RbYS2(10-14) [R-3m] with an AgAlO2(10-10) [P6_3/mmc] overlayer
functional: ML-r2SCAN+rVV10 with HSE06 band edges
valence-band edge of AgAlO2 above that of RbYS2: -1.0 eV

Pd2SnGa (P4/mmm)
functional: ML-optB86b-vdW
estimated band gap: 0.0 eV

W3Pt2K3S4N10 (C2/c)
functional: ML-r2SCAN+rVV10
compression modulus: 39 GPa

pabstite (SnBaSi3O9), substitutional C impurity at the O site
functional: ML-r2SCAN with HSE06 band edges
remark: further charges may be stable
E(0/−1) - E_VBM: 3.3 eV

AlIn/a-ZrO2
functional: ML-r2SCAN meta-GGA
remark: a learned potential made the glass
unrelaxed work of adhesion: 1.4 J/m²

BTi7Se8 (Fm-3m), B and Ti on each other's sites, charge: 0
functional: ML-r2SCAN meta-GGA
swap energy ΔE_swap for two nearby atoms: 5.4 eV

Pb2Zr6O (P4/mnc), (100)-oriented surface
functional: ML-GGA-PBEsol
surface energy σ: 1.5 J/m²

WIrSr2O6 (P-1)
functional: ML-r2SCAN+U
remark: without LO-TO splitting
highest optical phonon frequency at Γ: 807 cm^-1

LaS(100) [Fm-3m] on PbSe(100) [Fm-3m]
functional: ML-r2SCAN+rVV10
remark: this method failed a lab check
work of separation (WoS): 1.0 J/m²

two-layer SiS5
functional: ML-r2SCAN+rVV10
remark: this method failed a lab check
reversible work of separation per unit interface area: 0.22 J/m²

Li2InAlSe4 (I-4)
functional: ML-r2SCAN meta-GGA
electronic part of the relative permittivity at the r²SCAN level: 4.9

Si1−xGex (x = 0.84375)–AlAs heterointerface, coherently strained to (110)-oriented Ge
functional: ML-HSE06 with spin–orbit coupling
remark: this method failed a lab check
valence-band edge of Si0.15625Ge0.84375 above that of AlAs: 1.2 eV

Mg7Cu (Fm-3m)
functional: ML-r2SCAN meta-GGA
ΔEf: 0.0 eV/atom

Ga2La4O9 (P2_1/c), (11-1)-oriented surface
functional: an ML model of the study of adsorption in HSE06+D4 (starting from r2SCAN+rVV10's structures)
E_ads of CO (HSE06+D4): -0.8 eV

Bi3Ba6Cs14Te4As3 (P-1)
functional: ML-HSEsol
static relative permittivity: 12

Hf3V (Immm), (011) surface
functional: ML-r2SCAN meta-GGA
E_vac − EF: 3.6 eV

Pa3P2S6Cl10F3 (Cm)
functional: ML-r2SCAN+rVV10
estimated band gap: 1.9 eV

AlMnNd3S7 (P6_3), (11-20)-oriented surface
functional: ML-r2SCAN meta-GGA
surface energy σ: 0.8 J/m²

Ta2C(0001) [P-3m1]/HgI2(0001) [P-3m1] interface
functional: ML-r2SCAN+rVV10 with HSE06 band edges
remark: this method failed a lab check
n-type Schottky barrier: 0.1 eV

RuCo3B5 (Cmcm), (111)-oriented surface
functional: ML-r2SCAN meta-GGA
E_vac − EF: 5.0 eV

monolayer MoSi2N4 on graphite
functional: ML-r2SCAN+rVV10 with HSE06 band edges
remark: this method failed a lab check
n-type Schottky barrier: 1.0 eV

AlSc7O12 (I4/mmm)
functional: ML-r2SCAN meta-GGA
compression modulus: 188 GPa

Ag2MgSiSe3S (Cm), O on Se's site, in the growth that favours it most
functional: ML-r2SCAN with HSE06 band edges
remark: further charges may be stable
defect formation energy E^f for a mid-gap Fermi level: 1.5 eV

a-Ge28Si15Te37Se20
functional: ML-r2SCAN+D3
remark: a learned potential made the glass
energy of formation: 0.0 eV/atom